Estimates, from a fitted model

# ML-estimated thermal conductivity [W/(m K)]; ML-estimated Debye characteristic temperature [K]; ML-estimated enthalpy of formation [eV atom⁻¹]; ML-estimated bulk modulus K [gigapascals]
NaAgSe: 0.78, 215, -0.68, 40.6
Ce0.26Y0.74O1.925: 4.99, 488, -3.72, 158
ErCu2P2: 17.0, 340, -0.79, 107
FeCO3F: 5.1, 453, -1.76, 60
BiGdRbClO3: 1.11, 226, -2.37, 41.8
Cd2Si: 7.4, 273, 0.02, 63
ZnCu2S2: 1.29, 290, -0.53, 83
Sn3CdCs2Te8: 0.402, 125, -0.52, 14.6
SnMgP2: 7.8, 346, -0.42, 63
RbZrAgTe3: 0.53, 145, -0.91, 26.6
MgAl2Se2.4S1.6: 2.76, 297, -1.36, 46.7
Pt2GdP2: 15.0, 257, -1.08, 155
Ca1.008Mg0.984Fe0.005Mn0.003C1.8Ti0.2O6: 4.94, 565, -2.45, 97
Al2BaSe6Sn: 0.58, 207, -1.16, 31.4
NiRu3Sb8: 4.16, 295, -0.21, 114
ErZn1.6Si0.4: 15.7, 324, -0.58, 83
cesium tetrathioarsenate: 0.77, 135, -1.10, 15.8
ZnTiCaO4: 2.14, 500, -2.95, 122
R3m YAgSe2: 0.96, 205, -1.39, 53
CuTiO3: 4.08, 451, -2.30, 90
Mg2CaF6: 5.9, 529, -4.00, 84
Sn3As4: 12.5, 237, -0.10, 48.1
Mn2PbO4: 1.95, 340, -1.79, 104
V5La8: 2.16, 155, 0.07, 41.3